crystal, space group, case, method, remark, result
amorphous Si0.68Ta0.17Al0.15O1.723N0.191, -, -, ML-DFT (r2SCAN), a learned potential made the glass, per-atom formation energy -2.70 eV atom⁻¹
"Ge0.3125Si0.6875/Ge0.125Si0.875 heterojunction, (001) orientation, at the in-plane lattice constant of Si0.5Ge0.5", -, -, ML-HSE06+SOC, this method failed a lab check, conduction band discontinuity ΔEc (positive if higher in Si0.875Ge0.125) -0.17 eV
K2PtC2, "P-3m1, No. 164", (0001) surface, an ML model of the study of adsorption in HSE06 (starting from r²SCAN's structures), -, HSE06 adsorption energy of F -0.27 eV
Y2RhSbO7, Imma, (103) surface, ML-DFT (r2SCAN), -, valence band maximum below the vacuum level 4.80 eV
LiInTe2, "I-42d, No. 122", -, ML-r²SCANh, -, ε_inf 6.03
Al, -, dilute Ni impurity, ML-DFT (r2SCAN), -, solution energy E_sol (elemental solute reference) -0.92 eV
Ba2Na6LiMoW3, "Imm2, No. 44", "Ba/Li site exchange, charge: 0", ML-DFT (r2SCAN), -, total energy change on exchanging the positions of two nearby atoms 1.05 eV
Sc3RuC4 contact to GaAs(100), -, -, ML-r²SCAN with HSE06 band edges, this method failed a lab check, n-type Schottky barrier 0.34 eV
Zr2TiS6, "C2/m, No. 12", vanadium replacing Zr, ML-r²SCAN+rVV10 with HSE06 band edges, further charges may be stable, (0/+) defect level above the top of the valence band 0.41 eV
La8Ge5Te, "I-4, No. 82", (100) surface, ML-DFT (r2SCAN), -, surface energy 0.88 J m-2
NaTlSr2Br6, "P1, No. 1", "Br/Tl site exchange, charge: 0", ML-r²SCAN+rVV10, -, total energy change on exchanging the positions of two nearby atoms 1.82 eV
K3Li2PtF9, P-3m1, -, ML-r²SCAN+U, -, formation energy -2.69 eV atom⁻¹